Surrogate-model predictions

When yttrium fluorosulfide (0001)/gallium arsenide (111)B is calculated with ML-r2SCAN+rVV10, the work of separation is 0.66 J/m2.
We ran ML-r2SCAN+rVV10 on tantalum diboride (0001)/NbAu<sub>2</sub>(11-20) and found that its work of separation is 4.8 J/m2.
We ran ML-r2SCAN+rVV10 on germanium selenide (100)/lithium telluride (111) and found that its work of separation is 0.36 J/m2.
We ran ML-r2SCAN+rVV10 on I-4 Cu2ZnSnS4(100) on P63mc GaN(10-10) and found that its work of separation is 0.92 J/m2.
When Pnma CaTiO3(100) on Pnma NaMgF3(001) is calculated with ML-r2SCAN+rVV10, the work of separation is 1.9 J/m2.
When AgMg(110) bonded to rhombohedral trifluoride-structured aluminum fluoride (10−10) is calculated with ML-r2SCAN+rVV10 (remark: this method failed a lab check: a work of adhesion's change between two substrates), the work of separation is 1 J/m2.
When ruthenium aluminide (110) bonded to scheelite-structured calcium molybdate (112) is calculated with ML-r2SCAN+rVV10 (remark: this method failed a lab check: a work of adhesion's change between two substrates), the work of separation is 0.95 J/m2.
We ran ML-r2SCAN+rVV10 on F-43m ZnSe(110) on Pnma Ca3AsN(100) and found that its work of separation is 0.97 J/m2.